Learned estimates of DFT results for materials that may not exist

According to ML-r2SCAN with HSE06 band edges, Ti at the Al position in ordered AlAs₀.₅P₀.₅ (P4̄m2) (remark: further charges may be stable) has a transition level above valence band (+1/0) of 0.92 eV. According to ML-r2SCAN with HSE06 band edges, Sr at the Ag position in CaAgYS₃ (P2₁/m) (remark: further charges may be stable) has a transition level above valence band (+1/0) of 1.77 eV. At the ML-DFT-HSE06 level, F at the O position in Ca₂Si₃O₈ (C2/m) (remark: further charges may be stable) shows a transition level above valence band (+1/0) of 5.81 eV. At the ML-r2SCAN with HSE06 band edges level, Nb on Hf's site in RbHfF5 (Cmce) (remark: further charges may be stable) shows a transition level above valence band (+1/0) of 5.22 eV. According to ML-DFT-HSE06, Cl at the S position in Cu₃VS₄ (P4̄3m) (remark: further charges may be stable) has a transition level above valence band (+1/0) of 0.43 eV. According to ML-DD-RSH-CAM, O at the P position in Ca₆Bi₂AsP (P2₁/c) (remark: further charges may be stable) has a transition level above valence band (+1/0) of 1.44 eV. According to ML-DFT-HSE06, a S-on-As antisite defect in SrAs₂S₄ (P1) (remark: further charges may be stable) has a transition level above valence band (+1/0) of 0.75 eV. At the ML-r2SCAN with HSE06 band edges level, Zr on Er's site in ErBi2O4Cl (P4/mmm) (remark: further charges may be stable; 4f levels left out) shows a transition level above valence band (+1/0) of 2.43 eV. According to ML-r2SCAN+rVV10 with HSE06 band edges, I on Te's site in CaSn4Te5 (C2/m) (remark: further charges may be stable) has a transition level above valence band (+1/0) of 0.55 eV. According to ML-DFT-r2SCAN, Sc at the Ge position in GeSi₅ (Pmma) (remark: further charges may be stable) has a transition level above valence band (+1/0) of 0.01 eV. At the ML-DFT-HSE06 level, a P monovacancy in YGaP₂ (I4̄2d) (remark: further charges may be stable) shows a transition level above valence band (+1/0) of 0.96 eV. According to ML-DD-RSH-CAM, an O monovacancy in Ho₄Zr₃O₁₂ (P6₃/mmc) (remark: further charges may be stable; 4f levels left out) has a transition level above valence band (+1/0) of 4.91 eV. According to ML-r2SCAN with HSE06 band edges, As at the P position in InSiP₃ (Pnma) (remark: further charges may be stable) has a transition level above valence band (+1/0) of 0.01 eV. At the ML-DD-RSH-CAM level, O vacancy in SrVO2(PoO3)F (Pbca) (remark: further charges may be stable) shows a transition level above valence band (+1/0) of 3.99 eV. At the ML-r2SCAN+rVV10 with HSE06 band edges level, Hf at the La position in SrLaSbTe (R3m) (remark: further charges may be stable) shows a transition level above valence band (+1/0) of 0.91 eV. According to ML-DFT-HSE06, F at the S position in CdIn₃AgS₆ (Cm) (remark: further charges may be stable) has a transition level above valence band (+1/0) of 1.30 eV.